1. orthorhombic Ba$_8$TaWN$_9$ [Cmc2$_1$]: ML-r2SCAN modulus of elasticity 51 GPa
2. tetragonal Y$_2$ScAg$_3$ [P4/mmm]: ML-r2SCAN modulus of elasticity 80 GPa
3. orthorhombic IrCu$_5$In$_6$ [Immm]: ML-r2SCAN modulus of elasticity 87 GPa
4. ScRuGe [Pnma]: ML-r2SCAN modulus of elasticity 141 GPa
5. tetragonal Cu$_2$RhIn [P4/mmm]: ML-r2SCAN modulus of elasticity 176 GPa
6. rhombohedral germanium(II) selenide [R3m]: ML-r2SCAN modulus of elasticity 63 GPa
7. tetragonal ScRu$_2$Sn [P4/mmm]: ML-r2SCAN modulus of elasticity 232 GPa
8. monoclinic VMoSiO$_5$ [C2/c]: ML-r²SCAN+U modulus of elasticity 204 GPa
9. Mn4RuNi2Ga [I-4m2]: ML-r2SCAN modulus of elasticity 194 GPa
10. tetragonal HfY$_4$Pt$_4$ [I4/m]: ML-r2SCAN modulus of elasticity 81 GPa
11. hexagonal In$_2$PdAlSn$_2$ [P$\bar{6}$m2]: ML-r2SCAN modulus of elasticity 36.7 GPa
12. tetragonal ScAlP [P4/nmm]: ML-r²SCAN+rVV10 modulus of elasticity 149 GPa